Values estimated by a neural network for materials that may not exist:

| Crystal | Symmetry | Functional | Density [g/cm³] |
|---|---|---|---|
| CaGaSiH | P2₁/m | ML-r²SCAN+rVV10 | 3.3 |
| MgSiSb | Cmmm | ML-r2SCAN | 3.6 |
| Sc₂TiNi₄Ge₄ | Immm | ML-r2SCAN | 6.9 |
| Fe₆Pt₂C | Pnnm | ML-r2SCAN | 11 |
| ordered Ba₀.₅Sr₀.₅Si₄MoO₁₀ | P2₁2₁2 | ML-r²SCAN+U | 3.6 |
| Pb4O5Ba3 | P-1 | ML-r²SCAN+U | 7.6 |
| TiRuSi | Pnma | ML-r2SCAN | 6.8 |
| Ca₃PdAg₃ | C2/m | ML-r2SCAN | 5.3 |